Compound; Space group; Case; Functional; Remark; Result
amorphous Al0.4Y0.29Si0.17Ta0.14O1.72; -; -; an ML model of a learned potential; -; density (d) 4.42 g/cm3
VInO3; R3c; vanadium diffusing interstitially, ion charge: 2, path: the easiest; ML-r2SCAN on a learned potential's paths; -; migration energy barrier 1.23 eV
cubic ZrOS; -; Er_Zr defect; ML-r2SCAN with HSE06 band edges; "further charges may be stable; 4f levels left out"; (-/0) charge transition level above the VBM 0.25 eV
Pd2BaAsP (110); I4/mmm; -; ML-PBEsol; -; surface energy 0.80 J/m2
InZn6Al2Sb3S6; Cc; at T = 300 K; ML-r2SCAN+rVV10; -; isotopically pure lattice thermal conductivity 5.7 W/(m K)
YSeF; P4/nmm; F on Se's site; ML-r2SCAN with HSE06 band edges; further charges may be stable; (0/+) charge transition level above the VBM 1.95 eV
Ga2BeTe2; P3m1; -; ML-HSE06; -; estimated E_gap 0.39 eV
ScIr on CdSe(0001); -; -; ML-r²SCAN; -; interface energy E_int -0.02 J/m2
BaSb2O6; Cmcm; Sn on Sb's site; an ML model of the study of a defect (r2SCAN, against HSE06's band edges, with one trapped carrier's self-interaction removed); further charges may be stable; defect formation energy at mid-gap under the most favorable growth conditions 1.35 eV
C5H3ClCuN2O2; Pbcm; -; ML-HSE06; -; electronic part of the relative permittivity (ε_el) 3.17
Pd3Ti7Ca2O22; Imma; -; ML-r²SCAN; -; rigidity modulus 85 GPa
AgZn2AlSe2S2; Cm; -; ML-r2SCAN+rVV10; -; bulk modulus 68 GPa
Pd; P6_3/mmc; dilute-limit Y incorporation; ML-r²SCAN; -; enthalpy of dissolution of the solute from its elemental form -3.41 eV
SnAg2SrSe4; I222; V_Sn defect; ML-HSE06; further charges may be stable; (-/0) charge transition level above the VBM 0.00 eV
Pt7YSi2; I4/mmm; -; ML-r²SCAN; -; rigidity modulus 70 GPa
AlRh2Y (110); Fm-3m; -; ML-RPBE; -; H adsorption energy (RPBE) -0.60 eV